Surrogate-model predictions for materials that may not exist.

Calculations on Hf2MnPd2 (space group Imm2) with ML-DFT-r2SCAN yield an unscreened plasma frequency of 3.0 eV.

With ML-DFT-r2SCAN, we obtain for monoclinic Ti₃Zn₂Co₁₀Pd₂Rh₃ (space group C2/m) an unscreened plasma frequency of 3.1 eV.

With ML-DFT-r2SCAN, we obtain for monoclinic Y₈Fe₅C₁₂ (space group C2/m) an unscreened plasma frequency of 1.4 eV.

With ML-r2SCAN+rVV10, we obtain for monoclinic Mn₄Se₂S₃ (space group C2/m) an unscreened plasma frequency of 2.3 eV.

Calculations on rhombohedral K₂PuZr₂Te₅ (space group R3m) with ML-r2SCAN, from the Fermi surface yield a mean plasma frequency of 1.4 eV.

With ML-DFT-r2SCAN, we obtain for monoclinic La₂Ir₂Cu (space group C2/c) an unscreened plasma frequency of 2.6 eV.

Calculations on hexagonal DyW₄B₆ (space group P6₃mc) with ML-DFT-r2SCAN yield an unscreened plasma frequency of 3.1 eV.

Calculations on tetragonal TiFe₃Al₂ (space group P4/mmm) with ML-DFT-r2SCAN yield an unscreened plasma frequency of 3.1 eV.